SrFeSi$_4$O$_{10}$(103) slab (space group #130), from the bulk band edges; ML-r2SCAN+U; ionization potential 5.9 eV